Machine-learning estimates for possibly hypothetical materials

[ML-DFT-r2SCAN] InSc3B4O12 [P2/m]: optical permittivity ε_opt = 3.6